P63/mmc Hf(10-10) on Cc Cu2GeSe3(010) by ML-r2SCAN+rVV10 with HSE06 band edges (remark: this method failed a lab check) => Ec − EF at the interface -0.08 eV
strontium pyrotantalate (space group Fd-3m) by ML-r2SCAN => lattice contribution to the thermal conductivity at 300 K (directional average, single isotope per element, r2SCAN + BTE) 3.5 W/(m K)